{"compound": "AsTeBr", "space_group": "P3m1, trigonal", "method": "ML-r2SCAN+rVV10", "Debye temperature from the first moment of the phonon density of states [K]": 210}
{"compound": "K2LiTl4Cu2Cl9", "space_group": "Pnma, orthorhombic", "method": "ML-r2SCAN+rVV10 and r2SCAN", "IIR of the strongest band [km/mol]": 373}
{"compound": "Au2CoNi", "space_group": "P4/mmm, tetragonal", "method": "ML-r²SCAN", "stiffness coefficient c66 [GPa]": 42.2}
{"compound": "N20H12B2Br2", "space_group": "P2_1/c, monoclinic", "method": "ML-r2SCAN+rVV10", "predicted Eg^dir [eV]": 4.49}